Surrogate-model predictions

ML-r²SCAN+rVV10 run on W(110)/FeB-structured TiSi(210) (remark: this method has passed no lab check, and failed one on pairs that react) finished: separation work = 4.2 J/m^2
ML-r²SCAN+rVV10 run on Pm-3m ScPt3(100) on Ccce AuSn4(010) finished: ideal work of separation (W_sep) = 2.8 J/m^2
ML-r²SCAN+rVV10 run on SrZnO2(101) [Pnma] deposited on CuInO2(01-12) [R-3m] finished: ideal work of separation (W_sep) = 1.5 J/m^2
ML-r²SCAN+rVV10 run on W2C(101) [Pbcn] deposited on Co2AlSi2(11-20) [P-3m1] finished: ideal work of separation (W_sep) = 3.8 J/m^2
ML-r²SCAN+rVV10 run on P4/mbm Ta3B2(111) on P63/mmc MnSb(10-10) finished: ideal work of separation (W_sep) = 2.9 J/m^2
ML-r²SCAN+rVV10 run on Zr(10-11) [P63/mmc] deposited on CsAu(110) [Pm-3m] (remark: this method failed a lab check: work of separation) finished: ideal work of separation (W_sep) = 1.7 J/m^2
ML-r²SCAN+rVV10 run on Pd2Si(0001) [P-62m] deposited on Ca2Pt3O8(0001) [R-3m] (remark: this method failed a lab check: work of separation) finished: ideal work of separation (W_sep) = 1.6 J/m^2
ML-r²SCAN+rVV10 run on I-42d MgSiAs2(101) on Fm-3m LiI(100) finished: ideal work of separation (W_sep) = 0.3 J/m^2